Output of a DFT surrogate for materials that may not exist.

At the ML-RPBE level, the (104) surface of W4MoO12 [I4/mmm] shows an energy of oxygen adsorption with the revised Perdew–Burke–Ernzerhof (RPBE) functional of -0.70 eV.

According to an ML model of the study of adsorption in HSE06+D4 (starting from r2SCAN's structures), the (010) surface of C12H13ClO [Cc] has a ΔE_F* (HSE06+D4) of 0.61 eV.

At the ML model of the study of adsorption in HSE06+D4 (starting from r2SCAN's structures) level, the (131) surface of CuRh5 [Cmmm] shows a ΔE_O* (HSE06+D4) of 0.31 eV.

According to ML-RPBE, the (013) surface of YRh5Si2 [Immm] has a *CH3 adsorption energy ΔE from RPBE of 0.50 eV.

According to an ML model of the study of adsorption in HSE06 (starting from r2SCAN's structures), the (001) surface of BeZn2Si3P6 [C2] has a H adsorption energy (HSE06) of -0.45 eV.

According to ML-RPBE, the (010) surface of Sn13Se2 [P-1] has an energy of hydrogen adsorption with the revised Perdew–Burke–Ernzerhof (RPBE) functional of 0.17 eV.

According to ML-RPBE, the (0001) surface of Na2MnPt3 [R-3m] has an energy of oxygen adsorption with the revised Perdew–Burke–Ernzerhof (RPBE) functional of 0.68 eV.

According to ML-DFT (r2SCAN), the (10-12) surface of ScHfB4 [P6/mmm] has a CO adsorption energy using the regularized-restored SCAN (r²SCAN) functional of -2.06 eV.